Surrogate-model predictions for materials that may not exist.

ML-r²SCAN gives La4ScMg3 (P4/mmm) a plasma frequency of 2.50 eV.
ML-r²SCAN gives ScWMn (P4122) a plasma frequency of 2.09 eV.
ML-r²SCAN gives LaCuAg2Al2 (P-3m1) a plasma frequency of 5.02 eV.
ML-r²SCAN predicts that Sc4Co3Ru (R3) has a plasma frequency of 2.37 eV.
ML-r²SCAN predicts that Sr4Pd3In (Pmm2) has a plasma frequency of 3.07 eV.
ML-r2SCAN+rVV10 predicts that Pd2SnTe3 (P-3m1) has a plasma frequency of 4.15 eV.
ML-r²SCAN gives Ca6RhAu5 (Immm) a plasma frequency of 5.27 eV.
ML-r²SCAN predicts that SrLiCuAs2 (I-4m2) has a plasma frequency of 2.91 eV.